Machine-learning estimates, not calculations

When diffusion of interstitial N in β-Ga2O3 (q = +5) is calculated with surrogate r2SCAN, the migration barrier is 1.78 eV.